## Cu alloyed with Mg (T = 650 K)
ML-r2SCAN results
free energy of segregation to grain boundaries: -0.46 eV

## cobaltous fluoride (Pnma, no. 62)
ML-HSE06 results
predicted band gap: 5.21 eV

## ZnGa2S4(100)/BaS(100) interface
ML-r2SCAN+rVV10 with HSE06 band edges results
valence offset (film less substrate): -2.40 eV

## elemental phosphorus (Cmce, no. 64), dilute Rh solute
ML-r2SCAN+rVV10 results
heat of solution from its element: 0.17 eV

## LiBiO2 (Fdd2, no. 43), (120) face
ML-r2SCAN results
surface energy: 0.35 J/m²

## Zn3SeS2 (Cc, no. 9), Ni replacing Zn (NiZn), in the growth environment that most promotes this defect
ML-r2SCAN with HSE06 band edges results
remark: further charges may be stable
formation energy with Fermi level in mid gap: 0.44 eV

## KNa2Bi6PS2O11 (C2, no. 5)
ML-r2SCANh results
static dielectric constant: 21.8

## zinc monosulfide (Fm-3m, no. 225), (331) face, from the bulk band edges
ML-r2SCAN results
ionization potential: 5.86 eV

## P63/mmc Zr3Al3C5(0001) on P-3m1 SrMg2Bi2(10-11)
ML-r2SCAN+rVV10 results
remark: this method failed a lab check
work of separation: 1.13 J/m²

## amorphous Mg46Hf40Zr14 oxide
ML-r2SCAN results
remark: a learned potential made the glass
static dielectric constant: 16.7

## KNi2Si2 (I4/mmm, no. 139)
ML-r2SCAN results
formation energy: -0.23 eV per atom

## Y12MgTi4Te6Se9N8 (Pmmm)
ML-HSE06 results
predicted band gap: 0.50 eV

## BaOsF7 (R-3m, no. 166)
ML-r2SCAN+rVV10 results
hole mass: 17.3 m_e

## a-Al0.47Bi0.38Sn0.15O0.82N0.5
ML-r2SCAN+rVV10 results
remark: a learned potential made the glass
Young's modulus: 99 GPa

## Ge7SbO15Cl (P1, no. 1), (1-11) face
ML-r2SCAN results
surface energy: 0.63 J/m²

## TiPd6Al5 (Immm, no. 71), Pd and Al on each other's sites, charge: 0
ML-r2SCAN results
energy to exchange two nearby atoms: 0.98 eV

## interface between IrSi and 4H-SiC(0001)
ML-r2SCAN results
interface energy: 1.61 J/m²

## InP(110)/AgScO2(0001) interface
ML-r2SCAN+rVV10 with HSE06 band edges results
valence offset (film less substrate): 0.66 eV

## 1L MoSSe (S side down) on an Au(111) electrode
ML-r2SCAN+rVV10 results
unrelaxed work of separation: 0.64 J/m²

## Rb2CdI4 (P2_1/m, no. 11)
ML-r2SCAN and r2SCAN+rVV10 results
static dielectric constant: 7.0

## Ni2Pd2B (P4/mbm), B and Pd on each other's sites, charge: 0
ML-r2SCAN results
energy to exchange two nearby atoms: 3.07 eV

## Bi in Ti at 500 K
ML-r2SCAN results
free energy of segregation to grain boundaries: -0.39 eV

## Ba2Hf7O16 (R-3), Hf vacancy, in the growth that favours it most
ML-r2SCAN with HSE06 band edges results
remark: further charges may be stable
formation energy with Fermi level in mid gap: 1.93 eV

## monolayer PbI2 on W(110)
ML-r2SCAN+rVV10 with HSE06 band edges results
remark: this method failed a lab check
electron barrier: 1.06 eV

## Si2P2S6 (P2_1/c, no. 14), (011) face
ML-r2SCAN+rVV10 results
ionization potential: 6.32 eV

## a-Ge44Se42Si14
ML-r2SCAN+D3 results
remark: a learned potential made the glass
formation energy: -0.09 eV/atom

## TbAs12B6 (R-3m, no. 166)
ML-r2SCAN results
bulk modulus: 74 GPa

## Zn(0001) on Pt2Si(101) (ThH2 structure)
ML-r2SCAN+rVV10 results
remark: this method failed a lab check
work of separation: 2.06 J/m²

## barium phosphinate (Cmme, no. 67)
ML-r2SCAN+rVV10 results
bulk modulus: 27.1 GPa

## a-SnO2-SiO2 (48 mol% SiO2, balance SnO2)
ML-r2SCAN+rVV10 results
remark: a learned potential made the glass
Young's modulus: 81 GPa

## BaPdZn (P6_3/mmc, no. 194)
ML-r2SCAN results
plasma frequency: 4.22 eV

## Cu3Au(111) covered by Cs(110)
ML-r2SCAN+rVV10 results
remark: this method failed a lab check
work of separation: 1.07 J/m²